Surrogate-model predictions

ML-r2SCAN+rVV10 predicts that tetragonal La2Pd2O5(110) deposited on tetragonal CdAs2(110) has a work of separation per unit area of 1.1 J/m^2.

ML-r2SCAN+rVV10 predicts that tetragonal Cu2CdSiTe4(001) deposited on cubic TiPtGe(100) has a work of separation per unit area of 1.5 J/m^2.

ML-r2SCAN+rVV10 predicts that Pnma PdGe(111) on Pm-3m MgAu(110) has a work of separation per unit area of 2.1 J/m^2.

ML-r2SCAN+rVV10 predicts that antiperovskite Ti3AlC(111) deposited on tetragonal TaO2(100) has a work of separation per unit area of 3.5 J/m^2.

ML-r2SCAN+rVV10 predicts that bcc Mo(110) deposited on rhombohedral Ni3C(01-12) has a work of separation per unit area of 5 J/m^2.

ML-r2SCAN+rVV10 gives tetragonal TaMoN(001) deposited on hexagonal NbN(10-11) a work of separation per unit area of 2.6 J/m^2.

ML-r2SCAN+rVV10 gives Immm Sr2PdO3(001) on P-3m1 MgI2(01-11) a work of separation per unit area of 0.6 J/m^2.

ML-r2SCAN+rVV10 gives hexagonal Ti(0001) deposited on orthorhombic CaCl2(100) (remark: this method failed a lab check: work of separation) a work of separation per unit area of 1 J/m^2.

ML-r2SCAN+rVV10 predicts that monoclinic Nb2Se(001) deposited on rhombohedral InSe(0001) (remark: this method failed a lab check: work of separation) has a work of separation per unit area of 0.4 J/m^2.

ML-r2SCAN+rVV10 gives B2 TiTc(110) deposited on tetragonal NbP(001) a work of separation per unit area of 4.5 J/m^2.

ML-r2SCAN+rVV10 predicts that rhombohedral Bi(01-12) deposited on cubic ZrN(100) has a work of separation per unit area of 1.4 J/m^2.

ML-r2SCAN+rVV10 predicts that trigonal Ta2C(01-11) deposited on cubic ScAl3(100) has a work of separation per unit area of 3.4 J/m^2.

ML-r2SCAN+rVV10 gives hexagonal LaGa2(10-12) deposited on anti-ThCr2Si2-type Gd2BiO2(001) a work of separation per unit area of 2.2 J/m^2.

ML-r2SCAN+rVV10 predicts that P4mm PbTiO3(210) on Pnnm InS(010) has a work of separation per unit area of 1.1 J/m^2.

ML-r2SCAN+rVV10 gives cubic VH2(110) deposited on hexagonal BaAgSb(11-20) (remark: this method failed a lab check: work of separation) a work of separation per unit area of 1.3 J/m^2.

ML-r2SCAN+rVV10 gives hexagonal Co(0001) deposited on trigonal BaMg2As2(10-11) (remark: this method failed a lab check: work of separation) a work of separation per unit area of 1.3 J/m^2.

ML-r2SCAN+rVV10 gives hexagonal MoTe2(0001) deposited on tetragonal AlInAs2(001) [zincblende (100)] a work of separation per unit area of 0.3 J/m^2.

ML-r2SCAN+rVV10 gives trigonal SiTe2(0001) deposited on orthorhombic LiC(101) (remark: this method failed a lab check: work of separation) a work of separation per unit area of 0.3 J/m^2.

ML-r2SCAN+rVV10 predicts that cubic AlP(111)A deposited on rhombohedral YOF(0001) has a work of separation per unit area of 1.1 J/m^2.

ML-r2SCAN+rVV10 gives η′-Cu6Sn5(001) deposited on cubic YbHg(100) a work of separation per unit area of 2.3 J/m^2.

ML-r2SCAN+rVV10 predicts that Pm-3m HoRh(111) on Pm-3m ZrRh3(111) has a work of separation per unit area of 3.6 J/m^2.

ML-r2SCAN+rVV10 gives P6/mmm VB2(10-11) on F-43m AlSb(110) (remark: this method failed a lab check: work of separation) a work of separation per unit area of 1.3 J/m^2.

ML-r2SCAN+rVV10 predicts that orthorhombic CaTi2O4(001) deposited on trigonal Ti6O(0001) has a work of separation per unit area of 3 J/m^2.

ML-r2SCAN+rVV10 gives tetragonal TiAlN2(001) [rock salt (100)] deposited on orthorhombic Cu3Ge(001) a work of separation per unit area of 2.1 J/m^2.

ML-r2SCAN+rVV10 predicts that I-42m Cu2ZnGeS4(110) on F-43m ScNiBi(110) has a work of separation per unit area of 1.3 J/m^2.

ML-r2SCAN+rVV10 gives orthorhombic RuGa2(001) deposited on rhombohedral Te4O9(0001) a work of separation per unit area of 1.1 J/m^2.

ML-r2SCAN+rVV10 predicts that tetragonal FePd(101) deposited on cubic ZrB12(111) has a work of separation per unit area of 4.6 J/m^2.

ML-r2SCAN+rVV10 predicts that NiAs-type RhTe(10-10) deposited on cubic Rb2TeCl6(110) (remark: this method failed a lab check: work of separation) has a work of separation per unit area of 0.2 J/m^2.

ML-r2SCAN+rVV10 gives cubic ScPt(110) deposited on rhombohedral TlBiS2(10-14) (remark: this method failed a lab check: work of separation) a work of separation per unit area of 2 J/m^2.

ML-r2SCAN+rVV10 gives Pnnm PtGe2(101) on P63/mmc AuSn(10-11) a work of separation per unit area of 1.6 J/m^2.

ML-r2SCAN+rVV10 predicts that D8m V5Si3(110) deposited on bcc Cr(110) has a work of separation per unit area of 4.3 J/m^2.

ML-r2SCAN+rVV10 predicts that orthorhombic Ti3B4(001) deposited on fcc Co(111) has a work of separation per unit area of 4.1 J/m^2.